Predictions of a model fitted to DFT for real and hypothetical materials (not simulated directly)

Task: estimate the ML-r2SCAN, quasi-harmonic to first order result for ZrIn7Ni3Ge3Pt2 (P-42m, tetragonal).
Answer: mean linear thermal expansion at 300 K by r2SCAN 12.6 10⁻⁶/K

Task: estimate the ML-r2SCAN result for the (221) surface of AgIn5S8 (Pmma).
Answer: surface energy 0.43 J/m2